Machine-learning estimates, not calculations

{"compound": "β-DyH2(111)/rock-salt NbN(100) interface", "method": "ML-predicted r2SCAN+rVV10", "work per unit area to separate the interface into two free surfaces [J/m2]": 2.1}
{"compound": "TiAl(101) in contact with antifluorite-structured Na2O(111)", "method": "ML-predicted r2SCAN+rVV10", "remark": "this method failed a lab check: a work of adhesion's change between two substrates", "reversible work per unit area to separate the interface into two free surfaces [J/m2]": 0.5}
{"compound": "tetragonal TiAl3(001)/tetragonal Sn(101) interface", "method": "ML-predicted r2SCAN+rVV10", "work per unit area to separate the interface into two free surfaces [J/m2]": 2.32}
{"compound": "α-Co2Si(001)/cubic RuAl(100) interface", "method": "ML-predicted r2SCAN+rVV10", "work per unit area to separate the interface into two free surfaces [J/m2]": 5}
{"compound": "B2 YbIn(110)/cubic InSb(110) interface", "method": "ML-predicted r2SCAN+rVV10", "remark": "this method failed a lab check: work of separation", "work per unit area to separate the interface into two free surfaces [J/m2]": 1.32}
{"compound": "orthorhombic Pd2B(110)/TaN(10-10) [P-6m2] interface", "method": "ML-predicted r2SCAN+rVV10", "work per unit area to separate the interface into two free surfaces [J/m2]": 1.54}
{"compound": "Pd(001) in contact with Zr-ended orthorhombic perovskite-structured SrZrO3(101)", "method": "ML-predicted r2SCAN+rVV10", "remark": "this method failed a lab check: a work of adhesion's change between two substrates", "reversible work per unit area to separate the interface into two free surfaces [J/m2]": 1.5}
{"compound": "B2 ThTe(110)/tetragonal ZnGeAs2(110) interface", "method": "ML-predicted r2SCAN+rVV10", "remark": "this method failed a lab check: work of separation", "work per unit area to separate the interface into two free surfaces [J/m2]": 1.71}
{"compound": "P4/mbm YB4(100) on R-3m KYS2(0001)", "method": "ML-predicted r2SCAN+rVV10", "remark": "this method failed a lab check: work of separation", "work per unit area to separate the interface into two free surfaces [J/m2]": 1.1}
{"compound": "P42/nmc HfO2(001) on C2/c SrGeO3(11-1)", "method": "ML-predicted r2SCAN+rVV10", "work per unit area to separate the interface into two free surfaces [J/m2]": 1.3}
{"compound": "La(001) on LaB6(111) (calcium hexaboride structure)", "method": "ML-predicted r2SCAN+rVV10", "remark": "this method has passed no lab check, and failed one on pairs that react", "reversible work per unit area to separate the interface into two free surfaces [J/m2]": 2.01}
{"compound": "hexagonal PdTe(10-10)/L12 ThRh3(100) interface", "method": "ML-predicted r2SCAN+rVV10", "work per unit area to separate the interface into two free surfaces [J/m2]": 3.24}
{"compound": "Rh(111) in contact with scheelite-structured HfGeO4(001)", "method": "ML-predicted r2SCAN+rVV10", "remark": "this method failed a lab check: a work of adhesion's change between two substrates", "reversible work per unit area to separate the interface into two free surfaces [J/m2]": 1.28}
{"compound": "D019 Ti3Al(10-10)/tetragonal MnF2(110) interface", "method": "ML-predicted r2SCAN+rVV10", "remark": "this method failed a lab check: work of separation", "work per unit area to separate the interface into two free surfaces [J/m2]": 2.41}
{"compound": "cubic Ba3SnO(100)/orthorhombic CaSnO3(010) interface", "method": "ML-predicted r2SCAN+rVV10", "remark": "this method failed a lab check: work of separation", "work per unit area to separate the interface into two free surfaces [J/m2]": 2.59}
{"compound": "P63/mmc Hf3Al3C5(0001) on P21/c MoO2(100)", "method": "ML-predicted r2SCAN+rVV10", "work per unit area to separate the interface into two free surfaces [J/m2]": 3.02}